CdAgTiNbO6 (space group F-43m) was studied in ML-HSE (remark: without LO-TO splitting), where its maximum zone-center phonon frequency (no LO-TO splitting) equals 873 cm⁻¹.
Within ML-r²SCAN, K2Lu2Be2Te3S3 (space group P-1) (remark: without LO-TO splitting) is found to have a maximum zone-center phonon frequency (no LO-TO splitting) of 581 cm⁻¹.
Within ML-r²SCAN, Na2BiSbSe4 (space group P21/m) (remark: without LO-TO splitting) is found to have a maximum zone-center phonon frequency (no LO-TO splitting) of 195 cm⁻¹.
HfFe4Al8 (space group I4/mmm) was studied in ML-r²SCAN (remark: without LO-TO splitting), where its maximum zone-center phonon frequency (no LO-TO splitting) equals 419 cm⁻¹.
Within ML-r²SCAN, Tm2(CO3)3 (space group I213) (remark: without LO-TO splitting) is found to have a maximum zone-center phonon frequency (no LO-TO splitting) of 1634 cm⁻¹.
Within ML-r²SCAN, InGaSe3 (space group P3m1) (remark: without LO-TO splitting) is found to have a maximum zone-center phonon frequency (no LO-TO splitting) of 275 cm⁻¹.
KCu2H3Se2O10 (space group C2/m) was studied in ML-r²SCAN (remark: without LO-TO splitting), where its maximum zone-center phonon frequency (no LO-TO splitting) equals 3479 cm⁻¹.
Rb2Tl8Y10HfGe9O40 (space group P1) was studied in ML-HSE (remark: without LO-TO splitting), where its maximum zone-center phonon frequency (no LO-TO splitting) equals 852 cm⁻¹.
Within ML-r²SCAN, Sr4B2ON4 (space group Cmce) (remark: without LO-TO splitting) is found to have a maximum zone-center phonon frequency (no LO-TO splitting) of 1752 cm⁻¹.
KH4C2PO6 (space group P21) was studied in ML-r²SCAN (remark: without LO-TO splitting), where its maximum zone-center phonon frequency (no LO-TO splitting) equals 3275 cm⁻¹.
Ni13Cu3 (space group I-42m) was studied in ML-r²SCAN (remark: without LO-TO splitting), where its maximum zone-center phonon frequency (no LO-TO splitting) equals 309 cm⁻¹.
Eu3Cd3BiAu3O7 (space group Pmmm) was studied in ML-r²SCAN (remark: without LO-TO splitting), where its maximum zone-center phonon frequency (no LO-TO splitting) equals 552 cm⁻¹.
Ca6GeO8 (space group Fm-3m) was studied in ML-r2SCANh (remark: without LO-TO splitting), where its maximum zone-center phonon frequency (no LO-TO splitting) equals 548 cm⁻¹.
Mn3Ir (space group P-4m2) was studied in ML-r²SCAN (remark: without LO-TO splitting), where its maximum zone-center phonon frequency (no LO-TO splitting) equals 269 cm⁻¹.
ordered Al0.25Ga0.75P (space group P-3) was studied in ML-r2SCAN+rVV10 (remark: without LO-TO splitting), where its maximum zone-center phonon frequency (no LO-TO splitting) equals 445 cm⁻¹.
Within ML-r²SCAN, Zn3(PO4)2 (space group P-1) (remark: without LO-TO splitting) is found to have a maximum zone-center phonon frequency (no LO-TO splitting) of 1145 cm⁻¹.
Within ML-r2SCAN+U, Ca4Cu3Mo2O10 (space group P-1) (remark: without LO-TO splitting) is found to have a maximum zone-center phonon frequency (no LO-TO splitting) of 693 cm⁻¹.
LiZn3Cd4InS9 (space group R3m) was studied in ML-r²SCAN (remark: without LO-TO splitting), where its maximum zone-center phonon frequency (no LO-TO splitting) equals 379 cm⁻¹.
GaAs5 (space group Pna21) was studied in ML-r2SCAN+rVV10 (remark: without LO-TO splitting), where its maximum zone-center phonon frequency (no LO-TO splitting) equals 286 cm⁻¹.
Within ML-HSEsol, Ba4In2Ge3Bi6Te14Se5 (space group P-1) (remark: without LO-TO splitting) is found to have a maximum zone-center phonon frequency (no LO-TO splitting) of 209 cm⁻¹.
Np3Ta2CuO12 (space group Cm) was studied in ML-r²SCAN (remark: without LO-TO splitting), where its maximum zone-center phonon frequency (no LO-TO splitting) equals 819 cm⁻¹.
Within ML-r2SCAN+U, Hf3Ni15HgO22 (space group P-1) (remark: without LO-TO splitting) is found to have a maximum zone-center phonon frequency (no LO-TO splitting) of 644 cm⁻¹.
Within ML-r²SCAN, SrThSi2O7 (space group C2) (remark: without LO-TO splitting) is found to have a maximum zone-center phonon frequency (no LO-TO splitting) of 1026 cm⁻¹.
Within ML-r²SCAN, Zr3CrRe2O12 (space group P-3m1) (remark: without LO-TO splitting) is found to have a maximum zone-center phonon frequency (no LO-TO splitting) of 793 cm⁻¹.
Within ML-r²SCAN, Mn2TeSe2S (space group I-42m) (remark: without LO-TO splitting) is found to have a maximum zone-center phonon frequency (no LO-TO splitting) of 301 cm⁻¹.
CaAlF5 (space group C2/c) was studied in ML-r2SCAN+rVV10 (remark: without LO-TO splitting), where its maximum zone-center phonon frequency (no LO-TO splitting) equals 693 cm⁻¹.
FrSiON (space group Cmce) was studied in ML-r2SCANh (remark: without LO-TO splitting), where its maximum zone-center phonon frequency (no LO-TO splitting) equals 1139 cm⁻¹.
Pb3O(InO3)F (space group Cc) was studied in ML-r2SCAN+rVV10 (remark: without LO-TO splitting), where its maximum zone-center phonon frequency (no LO-TO splitting) equals 591 cm⁻¹.
Within ML-r²SCAN, C12H22O6Zn (space group P-1) (remark: without LO-TO splitting) is found to have a maximum zone-center phonon frequency (no LO-TO splitting) of 3262 cm⁻¹.
Cs4Pu2Br3Cl9 (space group P31m) was studied in ML-r2SCAN+rVV10 (remark: without LO-TO splitting), where its maximum zone-center phonon frequency (no LO-TO splitting) equals 279 cm⁻¹.
Within ML-r²SCAN, CaMgGa4Cu2Pt2 (space group P63/mmc) (remark: without LO-TO splitting) is found to have a maximum zone-center phonon frequency (no LO-TO splitting) of 272 cm⁻¹.
La8O8Te3S (space group P4/mmm) was studied in ML-r²SCAN (remark: without LO-TO splitting), where its maximum zone-center phonon frequency (no LO-TO splitting) equals 525 cm⁻¹.